Machine-learning estimates, not calculations

Crystal & Symmetry & System & Theory & Result \\
\hline
wurtzite AlN & - & Nb_Al–Ge_Al complex & ML-estimated HSE06 & complex binding energy (Ge_Al^+ + Nb_Al^+ ⇌ (Ge_Al-Nb_Al)^2+, isolated defects minus complex) -0.43 eV \\
HfSiO4 & I41/amd & B on Hf's site next to interstitial K & ML-estimated HSE06 & complex binding energy (neutral defects, isolated defects minus complex) 7.54 eV \\
alpha-quartz SiO2 & P3_221 & C_i–P_Si complex & ML-HSE06 & complex binding energy (P_Si^+ + C_i^0 ⇌ (P_Si-C_i)^+, isolated defects minus complex) 0.7 eV \\
α-Al2O3 & - & Zr_Al–Nb_Al complex & ML-HSE06 & complex binding energy (Fermi energy at mid-gap, isolated defects minus complex) -0.19 eV \\